Estimated by a model fitted to DFT

Formula & Case & Functional & Migration barrier [eV] \\
\hline
4H-silicon carbide & C-vacancy-assisted migration of C-site Mn, q = +2 & ML-predicted HSE06 & 5.33 \\